Crystal  Space group  Method  Electron band mass [m_e]
TeWO4  Ima2  ML-DFT-r2SCAN  0.98
Y3Ag4AsS8  R-3m  ML-DFT-r2SCAN  0.33
Ca8HgGe15O40  Cm  ML-DFT-r2SCAN  2.41
BaCuO2Cl  Cmcm  ML-DFT-r2SCAN  2.09
K3USn2Te6  C2/m  ML-r2SCAN+rVV10  7.5
IrSiP  Pbca  ML-DFT-r2SCAN  0.65
KBaNpS4  I4mm  ML-r2SCAN+rVV10  4.4
KCd2ReH2Cl12  C2/m  ML-r2SCAN+rVV10  7.5
Cs2TiZnInS5  P-1  ML-r2SCAN+rVV10  5.7
PbMnO(AsO3)  Pnma  ML-r2SCAN+U  1.22
Li3In2RuO6  C2/m  ML-r2SCAN+U  7.5
BaBi2SiS6  C2/c  ML-DFT-r2SCAN  0.77